AlTiO3F in P42/m, #84 was studied in ML-r2SCAN with spin–orbit coupling, where its spin splitting Δ_CB equals 0.0 meV. RbNa2CdH5 in Cm, #8 was studied in ML-r2SCAN with spin–orbit coupling, where its spin splitting Δ_CB equals 0.2 meV. Be3C2 in P63/mmc, #194 was studied in ML-r2SCAN with spin–orbit coupling, where its spin splitting Δ_CB equals 0.0 meV. Cs2Sc2Ga2O7 in P-3m1, #164 was studied in ML-r2SCAN with spin–orbit coupling, where its spin splitting Δ_CB equals 0.0 meV. N28H36S2 in P-1, #2 was studied in ML-r2SCAN with spin–orbit coupling, where its spin splitting Δ_CB equals 0.0 meV. C6H10AgCl in P41, #76 was studied in ML-r2SCAN with spin–orbit coupling, where its spin splitting Δ_CB equals 0.1 meV. Within ML-r2SCAN with spin–orbit coupling, Ra2LaNbO6 in C2/m, #12 is found to have a spin splitting Δ_CB of 0.0 meV. Within ML-r2SCAN with spin–orbit coupling, ordered K1.5Rb1.5Ag3W2O6F6 in P3m1, #156 is found to have a spin splitting Δ_CB of 0.0 meV.